Surrogate-model predictions

Crystal; Method; Remark; Ideal work of separation [J m-2]
Fm-3m ThSe(100) on P63/mcm Y5Si3(10-10); ML-predicted r²SCAN+rVV10; -; 1.64
tetragonal Nb₃Si₂(110)/face-centered cubic Ni(110); ML-predicted r²SCAN+rVV10; -; 5.23
hexagonal Ti(101̄1)/monoclinic CaGa₄O₇(110); ML-predicted r²SCAN+rVV10; this method failed a lab check: work of separation; 3.25
cubic FeNi₃(111)/cubic ZnTe(111)A; ML-predicted r²SCAN+rVV10; this method failed a lab check: work of separation; 1.63
cubic HgF₂(110)/monoclinic BaBiO₃(010); ML-predicted r²SCAN+rVV10; -; 1.29
cubic YP(100)/tetragonal Mn₂Au(001); ML-predicted r²SCAN+rVV10; -; 1.86
P21/m Pt6Si5(001) on R-3m MoB2(01-12); ML-predicted r²SCAN+rVV10; -; 3.41
Im-3m Nb(100) on Ccce AuSn4(010); ML-predicted r²SCAN+rVV10; -; 3.06
monoclinic BaBiO₃(111)/cubic InP(100); ML-predicted r²SCAN+rVV10; -; 1.8
La(111) coating on VB(111); ML-predicted r²SCAN+rVV10; this method has passed no lab check, and failed one on pairs that react; 3.01
rhombohedral InF₃(011̄2)/cubic Xe(111); ML-predicted r²SCAN+rVV10; -; 0.21
pyrite CuS₂(100)/cubic NbO(110); ML-predicted r²SCAN+rVV10; -; 2.28